Estimated by a model fitted to DFT

Q: What does ML-predicted r²SCAN+rVV10 give for P-43m Cu3NbSe4(110) on Pnma Bi2S3(100)?
A: The interface separation energy is 0.48 J m⁻².

Q: What does ML-predicted r²SCAN+rVV10 give for P4/mbm Nb$_{3}$Si$_{2}$ (100) on P2$_{1}$3 PtAl (100)?
A: The interface separation energy is 3.32 J m⁻².

Q: What does ML-predicted r²SCAN+rVV10 give for R$\bar{3}$m Bi (01$\bar{1}$5) on Pnma Pt$_{3}$Ge$_{2}$ (100)?
A: The interface separation energy is 1.77 J m⁻².

Q: What does ML-predicted r²SCAN+rVV10 give for Fm$\bar{3}$m Rh$_{2}$P (100) on Pnnm CrB$_{4}$ (101)?
A: The interface separation energy is 4.62 J m⁻².

Q: What does ML-predicted r²SCAN+rVV10 give for Fm-3m Al(111) on Pm-3m LuPd(110)?
A: The interface separation energy is 2.33 J m⁻².

Task: estimate the ML-predicted r²SCAN+rVV10 result for P$\bar{3}$m1 ZrTe$_{2}$ (0001) on P$\bar{3}$m1 Ta$_{2}$C (0001).
Answer: interface separation energy 1.54 J m⁻²

Task: estimate the ML-predicted r²SCAN+rVV10 result for Pm$\bar{3}$m RuAl (100) on I4/mmm La$_{2}$O$_{2}$Te (101) (remark: this method failed a lab check: work of separation).
Answer: interface separation energy 1.67 J m⁻²

Task: estimate the ML-predicted r²SCAN+rVV10 result for Fm$\bar{3}$m Cu (100) on Fm$\bar{3}$m Co$_{2}$MnAl (100).
Answer: interface separation energy 3.33 J m⁻²

Task: estimate the ML-predicted r²SCAN+rVV10 result for P6$_{3}$/m LaBr$_{3}$ (10$\bar{1}$0) on P4$_{1}$2$_{1}$2 TeO$_{2}$ (110).
Answer: interface separation energy 0.5 J m⁻²

Q: What does ML-predicted r²SCAN+rVV10 give for Fm$\bar{3}$m TaC (100) on Pm$\bar{3}$m Sr$_{3}$SnO (100)?
A: The interface separation energy is 1.42 J m⁻².

Task: estimate the ML-predicted r²SCAN+rVV10 result for Pm$\bar{3}$m Ti$_{3}$AlN (100) on P6$_{3}$/mmc Hf (10$\bar{1}$1).
Answer: interface separation energy 3.77 J m⁻²

Q: What does ML-predicted r²SCAN+rVV10 give for I4/mcm CoSn$_{2}$ (100) on P6/mmm TiB$_{2}$ (0001)?
A: The interface separation energy is 3.25 J m⁻².

Task: estimate the ML-predicted r²SCAN+rVV10 result for Fm$\bar{3}$m Pb (111) on P$\bar{3}$m1 HfS$_{2}$ (0001) (remark: this method failed a lab check: work of separation).
Answer: interface separation energy 0.48 J m⁻²

Task: estimate the ML-predicted r²SCAN+rVV10 result for Fd$\bar{3}$m Si (111) on Pm$\bar{3}$m CsHgF$_{3}$ (100).
Answer: interface separation energy 2.89 J m⁻²

Q: What does ML-predicted r²SCAN+rVV10 give for V(110) on LiYF4(112) (scheelite structure) (remark: this method failed a lab check: a work of adhesion's change between two substrates)?
A: The work of interfacial separation per unit area is 0.82 J m⁻².

Q: What does ML-predicted r²SCAN+rVV10 give for P6/mmm VB$_{2}$ (10$\bar{1}$1) on P4/mmm NbIr (101)?
A: The interface separation energy is 4.25 J m⁻².

Q: What does ML-predicted r²SCAN+rVV10 give for R$\bar{3}$m KYS$_{2}$ (10$\bar{1}$4) on P6$_{3}$/mmc BaAgP (0001)?
A: The interface separation energy is 0.58 J m⁻².

Q: What does ML-predicted r²SCAN+rVV10 give for Sn (100)/wurtzite-structured ZnO (11$\bar{2}$0) (remark: this method failed a lab check: a work of adhesion's change between two substrates)?
A: The work of interfacial separation per unit area is 0.88 J m⁻².

Q: What does ML-predicted r²SCAN+rVV10 give for P21/m PbTi3O7(001) on Pmn21 Ag3PSe4(010)?
A: The interface separation energy is 0.51 J m⁻².

Q: What does ML-predicted r²SCAN+rVV10 give for Im$\bar{3}$m Mo (111) on P6/mmm YSi$_{2}$ (10$\bar{1}$0)?
A: The interface separation energy is 4.11 J m⁻².

Task: estimate the ML-predicted r²SCAN+rVV10 result for Pm-3m RuAl(100) on Cmcm ZrSi2(021).
Answer: interface separation energy 5.66 J m⁻²

Q: What does ML-predicted r²SCAN+rVV10 give for Pm$\bar{3}$n V$_{3}$Si (110) on P6$_{3}$/mcm Sc$_{5}$Si$_{3}$ (10$\bar{1}$0)?
A: The interface separation energy is 3.78 J m⁻².

Q: What does ML-predicted r²SCAN+rVV10 give for Immm V$_{3}$B$_{4}$ (110) on Fm$\bar{3}$m RbH (100) (remark: this method failed a lab check: work of separation)?
A: The interface separation energy is 0.98 J m⁻².

Q: What does ML-predicted r²SCAN+rVV10 give for I4$_{1}$md NbP (101) on Pm$\bar{3}$m YbHg (111)?
A: The interface separation energy is 2.23 J m⁻².

Q: What does ML-predicted r²SCAN+rVV10 give for P63/mmc Tm(0001) on P63/mmc Pt2B(0001)?
A: The interface separation energy is 4.64 J m⁻².

Q: What does ML-predicted r²SCAN+rVV10 give for R$\bar{3}$c NaNO$_{3}$ (0001) on C2/c ZnSiO$_{3}$ (100)?
A: The interface separation energy is 0.5 J m⁻².

Task: estimate the ML-predicted r²SCAN+rVV10 result for Im$\bar{3}$m W (100) on R$\bar{3}$c AlF$_{3}$ (11$\bar{2}$0) (remark: this method failed a lab check: work of separation).
Answer: interface separation energy 1.04 J m⁻²

Task: estimate the ML-predicted r²SCAN+rVV10 result for Cd(0001) on Mo2N(100) (anti-anatase structure) (remark: this method has passed no lab check, and failed one on pairs that react).
Answer: work of interfacial separation per unit area 1.84 J m⁻²

Task: estimate the ML-predicted r²SCAN+rVV10 result for Fm$\bar{3}$m ThN (100) on Fm$\bar{3}$m NbN (100).
Answer: interface separation energy 2.02 J m⁻²

Task: estimate the ML-predicted r²SCAN+rVV10 result for P$\bar{6}$2m Pt$_{2}$Ge (11$\bar{2}$1) on R$\bar{3}$m Bi$_{2}$Te$_{2}$Se (0001) (remark: this method failed a lab check: work of separation).
Answer: interface separation energy 0.81 J m⁻²

Task: estimate the ML-predicted r²SCAN+rVV10 result for Pm-3m Ba3SnO(110) on Fm-3m ScB12(110).
Answer: interface separation energy 1.88 J m⁻²

Q: What does ML-predicted r²SCAN+rVV10 give for P$\bar{6}$m2 WC (10$\bar{1}$0) on R$\bar{3}$m KTbS$_{2}$ (0001) (remark: this method failed a lab check: work of separation)?
A: The interface separation energy is 0.42 J m⁻².